# Estimates from a network trained on simulations for materials that may not exist (not first-principles results)

Calculations on Mn2Rb3Cl7F2 [P3] with ML-r2SCAN+U yield a saturation magnetic polarisation J_s of 0.279 T.

Calculations on RhMn2Cr [Fm-3m] with ML-r²SCAN yield a saturation magnetic polarisation J_s of 1.039 T.

With ML-r2SCAN+rVV10, we obtain for Np10Ga3Bi3 [R3m] a saturation magnetic polarisation J_s of 1.187 T.

With ML-r²SCAN, we obtain for Cu2FeGeF8 [P-1] a saturation magnetic polarisation J_s of 0.173 T.

Calculations on InRu2Ta [P-1] with ML-r²SCAN yield a saturation magnetic polarisation J_s of 0.012 T.

Calculations on PtNi2N [I-4m2] with ML-r²SCAN yield a saturation magnetic polarisation J_s of 0.054 T.

Calculations on Mn2Y2O5 [Pnnm] with ML-r²SCAN yield a saturation magnetic polarisation J_s of 0.000 T.

With ML-r2SCAN+U, we obtain for NiSb2O6 [P-31m] a saturation magnetic polarisation J_s of 0.000 T.

With ML-r²SCAN, we obtain for Au4Ru3MoAlO4 [P3m1] a saturation magnetic polarisation J_s of 0.013 T.

Calculations on AlIrCoMn [F-43m] with ML-r²SCAN yield a saturation magnetic polarisation J_s of 0.803 T.

With ML-HSE, we obtain for InNiLa2O6 [P21/c] a saturation magnetic polarisation J_s of 0.080 T.

With ML-r²SCAN, we obtain for Zr5Co5Bi3 [R3m] a saturation magnetic polarisation J_s of 0.019 T.

Calculations on Tl2CuMnO4 [C2/m] with ML-r2SCAN+U yield a saturation magnetic polarisation J_s of 0.019 T.

Calculations on Mn11GaSn11BO36 [P1] with ML-HSE yield a saturation magnetic polarisation J_s of 0.039 T.

Calculations on Sc7Co8SbCl4 [P-6m2] with ML-r²SCAN yield a saturation magnetic polarisation J_s of 0.037 T.

Calculations on ordered Sr1.75Ba0.25FeGe2OS6 [Cm] with ML-r²SCAN yield a saturation magnetic polarisation J_s of 0.009 T.

With ML-r2SCAN+U, we obtain for CoSb3In3MnO12 [R3] a saturation magnetic polarisation J_s of 0.058 T.

With ML-r2SCAN+U, we obtain for Na4ZnUO6 [C2/c] a saturation magnetic polarisation J_s of 0.041 T.

With ML-r²SCAN, we obtain for TcMo2PaFe17O36 [P1] a saturation magnetic polarisation J_s of 0.163 T.

With ML-r²SCAN, we obtain for Fe4ScSb2 [P42/mnm] a saturation magnetic polarisation J_s of 1.085 T.

Calculations on Li3MnP2O8 [C2/m] with ML-r2SCAN+U yield a saturation magnetic polarisation J_s of 0.004 T.

With ML-r²SCAN, we obtain for Si3Ni8PPd12 [Ama2] a saturation magnetic polarisation J_s of 0.135 T.

Calculations on IrCoF6 [R-3] with ML-r2SCAN+rVV10 yield a saturation magnetic polarisation J_s of 0.323 T.

With ML-r²SCAN, we obtain for Eu4GeH6I2Br2 [P-3m1] a saturation magnetic polarisation J_s of 1.153 T.